Machine-learning estimates for real and hypothetical materials (not calculations):

Formula  Symmetry  Functional  Remark  Result
Pm-3m LaSn3(110) on R-3 Mo3Te4(10-11)  -  ML-r2SCAN+rVV10  this method failed a lab check  work of interfacial separation 1.11 J/m²
3C-SiC(001)–MoAl5 interface  -  ML-r2SCAN with HSE06 band edges  this method failed a lab check  electron barrier height 0.47 eV
GaCl3  Cmc21  ML-r2SCAN meta-GGA  -  formation enthalpy -1.34 eV/atom
glassy Al0.83P0.17O1.67  -  ML-r2SCAN+rVV10  a learned potential made the glass  formation energy per atom -3.06 eV/atom